# Predictions of a model fitted to DFT for materials that may not exist (not simulated directly)

Formula  Symmetry  System  Functional  E_vac − E_F [eV]
YMg3Zn8  R3m  (11-23) surface  ML-r²SCAN+rVV10  4.02
Mg6Ir2Cu  P-3m1  (0001) surface  ML-DFT-r2SCAN  3.35